Surrogate-model predictions

With estimated r2SCAN+rVV10, we obtain for the SrGa4(103)/TmAu(111) interface a W_sep of 2.09 J m-2.